Machine-learning estimates, not calculations

{"formula": "Sc₃InN(100)/MgTe₂(100)", "xc": "ML-predicted r2SCAN+rVV10", "remark": "this method failed a lab check: work of separation", "work of separation W_sep [J/m2]": 2.73}
{"formula": "Cu₃Al(100)/PtAl(110)", "xc": "ML-predicted r2SCAN+rVV10", "work of separation W_sep [J/m2]": 3.04}
{"formula": "cubic GeTe(111)/hexagonal CdSe(0001)A", "xc": "ML-predicted r2SCAN+rVV10", "work of separation W_sep [J/m2]": 0.51}
{"formula": "NbP(001)/Ta₃Al₂C(100)", "xc": "ML-predicted r2SCAN+rVV10", "work of separation W_sep [J/m2]": 4.29}